crystal, space group, system, functional, remark, (0/-1) level relative to the valence band maximum [eV]
triclinic copper tungsten oxide (Cu2WO4), P-1, Co-on-W substitution, ML-DD-RSH-CAM, further charges may be stable, 1.15